Estimated by a model fitted to DFT

ML-estimated HSE06 gives a complex of Ag on the Ga sublattice and an empty Ga lattice site at nearest-neighbour separation in wurtzite GaN (P63mc) (remark: shallow levels aren't counted) a +1/0 level relative to the VBM of 0.89 eV.

ML-HSE06 gives Na substituting for Hf paired with substitutional F on the O site at nearest-neighbour distance in monoclinic HfO2 (P21/c) (remark: shallow levels aren't counted) a ε(+1/0) − E_V of 0.61 eV.

estimated HSE06 gives the Al_Si-Lu_Si complex in α-quartz SiO2 (remark: shallow levels aren't counted) a transition level above valence band (0/-1) of 1.76 eV.